Surrogate-model predictions

ML-HSE predicts that a defect pair of substitutional Sc on the Si site and an interstitial H atom in 4H-silicon carbide in #186 (remark: shallow levels aren't counted) has a (2−/0) transition level above the valence band of 2.62 eV.

ML-estimated HSE gives a defect pair of substitutional Ag on the Hf site and substitutional Ti on the Hf site in monoclinic hafnia in #14 an E_bind for Fermi level in the middle of the gap (energy cost of separating the pair) of 0.42 eV.